BaV2SiO8 (P-3) | ML-DFT (r2SCAN) | hole eff. mass: 2.89 m_e
monoclinic Fe7 Hf8 Nb8 Pt1 Si16 (C2/m, #12) | ML-DFT (r2SCAN) | G-modulus: 117 GPa
NaTa3O8 (Ia-3) | ML-hybrid DFT (HSE06) (remark: without LO-TO splitting) | highest phonon wavenumber at q = 0 (without LO–TO splitting): 967 cm⁻¹
AlP/In0.3125Al0.1875Ga0.5P heterostructure, strained to GaAs (001) | ML-HSE06 + SOC (remark: this method failed a lab check) | VBO (first layer relative to the second layer): -0.37 eV